According to ML-r2SCAN meta-GGA, the trigonal InMgNO (10-12) surface (P3m1) has an ionization energy of 4.87 eV.
According to ML-HSE06 hybrid DFT, the monoclinic CdNa2Se2SiTe2 (001) surface (C2) (from the bulk band edges) has an ionization energy of 5.15 eV.
At the ML-r²SCAN+rVV10 level, amorphous SnSb3 (remark: a learned potential made the glass) shows a density of 6.26 g/cm³.
According to ML-HSE06 hybrid DFT, BaYAl3O7 (Cmm2) has an estimated band gap of 5.99 eV.
According to ML-r²SCAN with HSE06's shift, amorphous Si48Mo46Li6 oxide (remark: a learned potential made the glass; this method failed a lab check) has an estimated Tauc gap of 4.24 eV.
According to ML-r2SCAN meta-GGA, hexagonal B5NiTa3 (P-62m) has a bulk modulus of 302 GPa.
At the ML-r²SCAN+rVV10 level, the Ti2PTe2 bilayer (remark: this method failed a lab check) shows a work of separation of 0.371 J/m².
According to ML-HSE06+D3, tetragonal AgAlSe4Sn (I-4) has an estimated band gap of 2.07 eV.
According to ML-r2SCAN meta-GGA, a crystalline Ta3NiN4 gate electrode on a-ZrO2, with 2 interfacial O atoms per nm² (remark: a learned potential made the glass) has a unrelaxed work of separation of 3.49 J/m².
According to ML-r²SCAN+rVV10, amorphous Y-Ga-Se-Si (30 at.% Ga, 17 at.% Se and 10 at.% Si, balance Y) (remark: a learned potential made the glass) has a Young's modulus of 73 GPa.
According to ML-r²SCAN, quasi-harmonic to first order, cubic O20RuSb12 (I23) has a mean linear thermal expansion at 300 K by r2SCAN of 15.1 10⁻⁶/K.
At the ML-r²SCAN+U level, monoclinic As2Mn11O16 (C2/m) (T/K = 300) shows an isotopically pure lattice thermal conductivity of 4.6 W/(m K).
According to ML-r²SCAN with HSE06 band edges, yttrium monosulfide on a F-terminated diamond(111) substrate (remark: this method failed a lab check) has an electron barrier of 0.58 eV.
At the ML-r²SCAN+rVV10 level, amorphous silicon tungsten germanium gallium oxide (Si0.54W0.24Ge0.18Ga0.04O2.22) (remark: a learned potential made the glass) shows a density of 3.51 g/cm³.
According to ML-HSE06 with spin-orbit coupling where it matters, averaged at 300 K, over all directions, TlCd5Ge4Sb2As7 (Fdd2) has a mean hole mass in HSE06 of 0.39 mₑ.
At the ML-r2SCAN meta-GGA level, an amorphous SiO2/HfO2 gate stack with 50% Na–50% V oxide dipole layer (remark: a learned potential made the glass; this method failed a lab check; the HfO2 is largely crystalline) shows a threshold shift of -1.096 V.
According to ML-r2SCAN meta-GGA, orthorhombic In7Pd22V3 (Fmmm) has a plasma frequency of 2.44 eV.
According to ML-r2SCAN meta-GGA, tetragonal As4SbY5 (I4/m) has an estimated band gap of 0.00 eV.
At the ML-r²SCAN+rVV10 level, orthorhombic HINiO4 (Pnma) (T/K = 300) shows an isotopically pure lattice thermal conductivity of 3.5 W/(m K).
At the ML-r²SCAN+rVV10 level, Mg(CrF4)2 (C2/m) shows a hole mass of 14.8 m_e.
According to ML-r²SCAN+rVV10, a neutral oxygen monovacancy (V_O) in cubic Ba4O18Pb3Sr2Ti3 (Fm-3m) (O-rich limit) has a formation energy of 1.97 eV.
According to ML-r2SCAN meta-GGA, amorphous B68Te27Ge5 oxide (remark: a learned potential made the glass) has a static dielectric constant of 7.8.
According to ML-r²SCAN+rVV10, monoclinic C14H16N6O2 (Cc) has a mean electron effective mass of 6.4 m_e.
According to ML-r²SCAN with HSE06's shift, amorphous (Zr0.69Ti0.12Hf0.11Si0.08)O2 (remark: a learned potential made the glass; this method failed a lab check) has an estimated Tauc gap of 4.53 eV.